# Predictions of a model fitted to DFT

orthorhombic NaRbGeF₆ in Pbcm, No. 57 by ML-r²SCAN shifted to the HSE06 gap -> direct absorption onset at α = 10 μm⁻¹ 9.57 eV